Calculated results with some random noise added

Task: estimate the approximate HSE06 result for the N_O-Hᵢ associate in alpha-Al₂O₃.
Answer: transition level above valence band (+2/+1) 0.87 eV

Q: What does approximate HSE06 give for Y on Al's site next to a vacancy of Al in wurtzite AlN [P63mc] (remark: Y_Al–v_Al can rearrange into a lower defect)?
A: The transition level above valence band (-2/-3) is 2.93 eV.